Compound; Symmetry; Theory; Modulus of elasticity [GPa]
Co3HNb8O13; I-4m2, no. 119; ML-r2SCAN; 237
Hf4Ir2Pd2Rh2Y; I4/mmm, no. 139; ML-r2SCAN; 147
Ti12GaGeBi2Au7; P4/mmm; ML-r2SCAN; 126
Br7Ca2Cs3; I4/mmm, no. 139; ML-r2SCAN; 22
HfIrMoNb; F-43m, no. 216; ML-PBEsol; 284
CrO6PtTa; Pc, no. 7; ML-r2SCAN+U; 261
La4NiY; F-43m, no. 216; ML-PBEsol; 36
PdAuIn2; Fm-3m; ML-r2SCAN; 41
BaNd2MgO5; Immm; ML-r2SCAN+U; 168
K2Li2SeTe; Imm2, no. 44; ML-r2SCAN+rVV10; 33
GaO3Y; Pm-3m, no. 221; ML-r2SCAN; 236
Yb3RhPd2Sn3; P-62m; ML-r2SCAN; 88
EuGa6Rh; P4/mmm, no. 123; ML-r2SCAN; 90
MnRuSiTa; F-43m, no. 216; ML-r2SCAN; 349
Ge2Sc2Ta; Cmcm, no. 63; ML-r2SCAN; 182
In2Ga2Co2Ru; Immm; ML-r2SCAN; 163
C5Nb3O2Sb3; R-3m, no. 166; ML-r2SCAN+U; 99
AgAs4Mg3Y2; P-3m1, no. 164; ML-r2SCAN; 92
Al3HfO12ScSrY2; Ibca, no. 73; ML-r2SCAN; 255
Ca2CoO6V; P2_1/c, no. 14; ML-r2SCAN+U; 280
AuMo2CO2; P-6m2; ML-r2SCAN; 227
CdN4Sc2Si; Pmn2_1, no. 31; ML-r2SCAN+rVV10; 172
Ca2IrNiZn; Imm2, no. 44; ML-r2SCAN; 95
Li7Ta5O16; C2/m; ML-r2SCAN+U+rVV10; 133
Ir4La2Pt9Ti5; P6_3/mmc, no. 194; ML-r2SCAN; 224
O8SiV5; F-43m, no. 216; ML-r2SCAN+U; 223
Ni2S3O8; C2/c; ML-r2SCAN+U; 70
Mg3O16Pt6Sr; P-31m, no. 162; ML-r2SCAN; 134
Li4MoO5; I4/m, no. 87; ML-r2SCAN+rVV10; 176
CTeU; P4/nmm, no. 129; ML-r2SCAN+rVV10; 84
MnGa4Co2B6Mo6; C2/m; ML-r2SCAN; 315
CuSnTe3Y; P2_1/m, no. 11; ML-r2SCAN; 40